Q: What does ML-DFT-r2SCAN give for Au2RhSeZn18 in I4/mmm?
A: The Poisson ratio (ν) is 0.355.

Q: What does ML-DFT-r2SCAN give for Sc2In3Si23TeC in P-62m?
A: The Poisson ratio (ν) is 0.265.

Task: estimate the ML-DFT-r2SCAN result for ZrAuZn2 in Cmcm.
Answer: Poisson ratio (ν) 0.331

Task: estimate the ML-DFT-r2SCAN result for Tb3Ga in Pm-3m.
Answer: Poisson ratio (ν) 0.247

Task: estimate the ML-DFT-r2SCAN result for Mo3RuTi12Zn4 in P63/m.
Answer: Poisson ratio (ν) 0.327

Q: What does ML-DFT-r2SCAN give for Al3HfIr2NiV2 in R-3m?
A: The Poisson ratio (ν) is 0.290.

Q: What does ML-DFT-r2SCAN give for Ga4MgPt3 in P4/mmm?
A: The Poisson ratio (ν) is 0.423.

Q: What does ML-DFT-r2SCAN give for C2Nb3 in C2/m?
A: The Poisson ratio (ν) is 0.272.

Q: What does ML-DFT-r2SCAN give for W4AlMo5 in P4/mmm?
A: The Poisson ratio (ν) is 0.290.

Task: estimate the ML-DFT-r2SCAN result for Ho2In3Si2 in C2/m.
Answer: Poisson ratio (ν) 0.243

Task: estimate the ML-DFT-r2SCAN result for Au12Fe2Ge2MgMnPd6 in Fm-3m.
Answer: Poisson ratio (ν) 0.422

Task: estimate the ML-DFT-r2SCAN result for RbAlO2 in Fd-3m.
Answer: Poisson ratio (ν) 0.299

Task: estimate the ML-DFT-r2SCAN result for V3Zn2C in P4132.
Answer: Poisson ratio (ν) 0.233

Task: estimate the ML-r²SCAN+U result for alunite (Al3H6KO14S2).
Answer: Poisson ratio (ν) 0.201

Task: estimate the ML-DFT-r2SCAN result for Cr3CuS12Ta3 in Pmm2.
Answer: Poisson ratio (ν) 0.265

Q: What does ML-DFT-r2SCAN give for As6GaIn in P4/mmm?
A: The Poisson ratio (ν) is 0.290.

Q: What does ML-DFT-r2SCAN give for GaIrRuSc in F-43m?
A: The Poisson ratio (ν) is 0.312.

Q: What does ML-r²SCAN+rVV10 give for Fe3Se4SiTe12 in R-3?
A: The Poisson ratio (ν) is 0.259.

Q: What does ML-r²SCAN+U give for Co2O8P2Pd in P-1?
A: The Poisson ratio (ν) is 0.306.

Task: estimate the ML-DFT-r2SCAN result for Fe3RuTa2 in P63/mmc.
Answer: Poisson ratio (ν) 0.327

Task: estimate the ML-DFT-r2SCAN result for CaS4Sc2 in Pnma.
Answer: Poisson ratio (ν) 0.262

Q: What does ML-DFT-r2SCAN give for PtRhY in Imma?
A: The Poisson ratio (ν) is 0.320.

Q: What does ML-DFT-r2SCAN give for Co4MgIr2Cu in R-3m?
A: The Poisson ratio (ν) is 0.326.

Q: What does ML-DFT-r2SCAN give for Ir3Mg in Pm-3m?
A: The Poisson ratio (ν) is 0.306.